a V3B4(001) (Immm) contact on ZnPtF6(11-20) (R-3) was studied in ML-r2SCAN+rVV10 with HSE06 band edges (remark: this method failed a lab check), where its electron barrier equals 0.94 eV.

Fm-3m VN(100) on I-42m Zr3GeO8(101) was studied in ML-r2SCAN+rVV10 with HSE06 band edges (remark: this method failed a lab check), where its electron barrier equals 1.85 eV.

a Ni(110) (Fm-3m) contact on PtO2(010) (Pnnm) was studied in ML-r2SCAN+rVV10 with HSE06 band edges (remark: this method failed a lab check), where its electron barrier equals 1.02 eV.

Within ML-r2SCAN+rVV10 with HSE06 band edges, an Al(111) (Fm-3m) contact on SrZrN2(10-14) (R-3m) (remark: this method failed a lab check) is found to have an electron barrier of -0.20 eV.

Within ML-r2SCAN+rVV10 with HSE06 band edges, Pm-3m Ti3AlN(110) on F-43m CuBr(110) (remark: this method failed a lab check) is found to have an electron barrier of 0.81 eV.

Pm-3m Ni3Ge(100) on P21/c GeS2(001) was studied in ML-r2SCAN+rVV10 with HSE06 band edges (remark: this method failed a lab check), where its electron barrier equals 1.61 eV.

a ZrIr3(100) (Pm-3m) contact on MgAl2C2(0001) (P-3m1) was studied in ML-r2SCAN+rVV10 with HSE06 band edges (remark: this method failed a lab check), where its electron barrier equals 1.63 eV.

P-3m1 Ni2In3(10-10) on P63/mmc SrCuAs(11-20) was studied in ML-r2SCAN+rVV10 with HSE06 band edges (remark: this method failed a lab check), where its electron barrier equals 0.50 eV.

an YGe(111) (Cmcm) contact on AlAs(110) (F-43m) was studied in ML-r2SCAN+rVV10 with HSE06 band edges (remark: this method failed a lab check), where its electron barrier equals 0.81 eV.

a TmTl(100) (Pm-3m) contact on Sm2O2S(01-11) (P-3m1) was studied in ML-r2SCAN+rVV10 with HSE06 band edges (remark: this method failed a lab check; 4f levels left out), where its electron barrier equals 0.48 eV.

a LaCd(110) (Pm-3m) contact on CaS(100) (Fm-3m) was studied in ML-r2SCAN+rVV10 with HSE06 band edges (remark: this method failed a lab check), where its electron barrier equals 0.36 eV.

Within ML-r2SCAN+rVV10 with HSE06 band edges, a Nb3Te(110) (Pm-3n) contact on LuPO4(100) (I4_1/amd) (remark: this method failed a lab check) is found to have an electron barrier of 2.86 eV.

a Zr2Si(211) (I4/mcm) contact on AlInN2(010) (Pmc2_1) [wurtzite (10-10)] was studied in ML-r2SCAN+rVV10 with HSE06 band edges (remark: this method failed a lab check), where its electron barrier equals 0.41 eV.

a Fe3C(110) (Pnma) contact on RuAs2(001) (Pnnm) was studied in ML-r2SCAN+rVV10 with HSE06 band edges (remark: this method failed a lab check), where its electron barrier equals 0.54 eV.

a HfIr3(110) (Pm-3m) contact on BeO(10-10) (P6_3mc) was studied in ML-r2SCAN+rVV10 with HSE06 band edges (remark: this method failed a lab check), where its electron barrier equals 5.03 eV.

a TiAl(110) (P4/mmm) contact on Cs2PtCl6(100) (Fm-3m) was studied in ML-r2SCAN+rVV10 with HSE06 band edges (remark: this method failed a lab check), where its electron barrier equals 0.98 eV.

Within ML-r2SCAN+rVV10 with HSE06 band edges, an Au(111) (Fm-3m) contact on Li2ZrF6(10-11) (P-31m) (remark: this method failed a lab check) is found to have an electron barrier of 2.27 eV.

Within ML-r2SCAN+rVV10 with HSE06 band edges, a TaSi2(10-11) (P6_422) contact on Sc2O2S(0001) (P6_3/mmc) (remark: this method failed a lab check) is found to have an electron barrier of 0.86 eV.

Within ML-r2SCAN+rVV10 with HSE06 band edges, an YSi2(001) (I4_1/amd) contact on CsPbF3(100) (Pm-3m) (remark: this method failed a lab check) is found to have an electron barrier of 1.50 eV.

a TiGe2(111) (Fddd) contact on GeO2(10-11) (P3_121) was studied in ML-r2SCAN+rVV10 with HSE06 band edges (remark: this method failed a lab check), where its electron barrier equals 1.23 eV.

Within ML-r2SCAN+rVV10 with HSE06 band edges, a NdZn(111) (Pm-3m) contact on AlN(0001)A (P6_3mc) (remark: this method failed a lab check; 4f levels left out) is found to have an electron barrier of 2.77 eV.

Within ML-r2SCAN+rVV10 with HSE06 band edges, I41md NbP(001) on Pm-3m Na3OCl(100) (remark: this method failed a lab check) is found to have an electron barrier of 0.05 eV.

Within ML-r2SCAN+rVV10 with HSE06 band edges, a PtAl(100) (P2_13) contact on ZnSnP2(110) (I-42d), fit 2 (remark: this method failed a lab check) is found to have an electron barrier of 0.99 eV.

a PdCoO2(01-12) (R-3m) contact on Bi2Se3O10(110) (C2/c) was studied in ML-r2SCAN+rVV10 with HSE06 band edges (remark: this method failed a lab check), where its electron barrier equals 1.55 eV.

a WN(0001) (P-6m2) contact on CaMg2Sb2(0001) (P-3m1) was studied in ML-r2SCAN+rVV10 with HSE06 band edges (remark: this method failed a lab check), where its electron barrier equals 0.22 eV.

Within ML-r2SCAN+rVV10 with HSE06 band edges, a HfGe2(001) (Cmcm) contact on Si2N2O(010) (Cmc2_1) (remark: this method failed a lab check) is found to have an electron barrier of 4.13 eV.

a TiSi2(010) (Cmcm) contact on CaF2(111) (Fm-3m) was studied in ML-r2SCAN+rVV10 with HSE06 band edges (remark: this method failed a lab check), where its electron barrier equals 2.22 eV.

Within ML-r2SCAN+rVV10 with HSE06 band edges, Fm-3m TiN(100) on R3m Sb2TeS2(0001) (remark: this method failed a lab check) is found to have an electron barrier of -0.38 eV.

Within ML-r2SCAN+rVV10 with HSE06 band edges, a NiS(02-21) (R3m) contact on ScVO4(101) (I4_1/amd) (remark: this method failed a lab check) is found to have an electron barrier of 1.23 eV.

Within ML-r2SCAN+rVV10 with HSE06 band edges, an Au(111) (Fm-3m) contact on Ta2O5(100) (C2/c) (remark: this method failed a lab check) is found to have an electron barrier of 0.71 eV.

P63/mmc V2AlC(0001) on P63/mmc MoS2(0001) was studied in ML-r2SCAN+rVV10 with HSE06 band edges (remark: this method failed a lab check), where its electron barrier equals 0.65 eV.

Within ML-r2SCAN+rVV10 with HSE06 band edges, Pm-3m Cu3Au(110) on F-43m InP(110) (remark: this method failed a lab check) is found to have an electron barrier of 0.44 eV.